Estimated by a model fitted to DFT

monoclinic HfO2, Fe_Hf with a neighbouring V_Hf with charge 0
functional: ML-estimated HSE06
migration barrier: 3.15 eV

α-Al2O3, F occupying one O site and the Be_Al substitutional defect side by side
functional: surrogate HSE06
remark: shallow levels aren't counted
transition level for +1/0 relative to the VBM: 0.64 eV

diamond cubic Si (Fd-3m), complex of a B atom occupying a Si site and Zr substituting for Si
functional: estimated HSE06
complex binding energy for total charge -1: 0.32 eV